Predictions of a model fitted to DFT for real and hypothetical materials (not simulated directly):

compound  symmetry  system  method  remark  acceptor level (0/1-) above E_v [eV]
Ti₃Y₂CaO₁₀  P1̄  Li incorporated on the Ca sublattice (Li_{Ca})  ML-r2SCAN with HSE06 band edges  further charges may be stable  0.99
BiAgSe₂  R3̄m  Ag on the Bi site (Ag_{Bi})  ML-r2SCAN with HSE06 band edges  further charges may be stable  0.00
RuFeTiGe  F4̄3m  B incorporated on the Ge sublattice (B_{Ge})  ML-r2SCAN with HSE06 band edges  further charges may be stable  0.00
BeAl2C2  I-42d  P on C's site  ML-HSE06 hybrid DFT  further charges may be stable  2.04
MgBeSe2  I-42d  N on Se's site  ML-r2SCAN with HSE06 band edges  further charges may be stable  0.62
C₉H₁₅GdO₁₂  Cc  C-site vacancy (V_{C})  ML-r2SCAN with HSE06 band edges  further charges may be stable  4.03
ReMgN₃  Ama2  Mg-site vacancy (V_{Mg})  ML-HSE06 hybrid DFT  further charges may be stable  1.08
Gd₂O₃  P6₃cm  C incorporated on the O sublattice (C_{O})  ML-HSE06 hybrid DFT  further charges may be stable  2.95